Neural-network predictions for materials that may not exist (not calculations)

Crystal & Space group & Method & Distance to the next valence band of its spin [eV] \\
\hline
BaSc(RuO$_{4}$)F$_{2}$ & P2$_{1}$/c & ML-r2SCAN+U & 0.002 \\